{"formula": "Ta₈TiW₂", "sg": "C2/m", "xc": "ML-r²SCAN", "optical reflectivity R at 450 nm [%]": 47.2}
{"formula": "Hf₆TiY", "sg": "P4/mmm", "xc": "ML-r²SCAN", "optical reflectivity R at 450 nm [%]": 50.6}
{"formula": "Y3Mg3CuIr2", "sg": "P-62m", "xc": "ML-r²SCAN", "optical reflectivity R at 450 nm [%]": 57.3}
{"formula": "As₄Ge₇Zr₃", "sg": "C2/m", "xc": "ML-r²SCAN", "optical reflectivity R at 450 nm [%]": 54.7}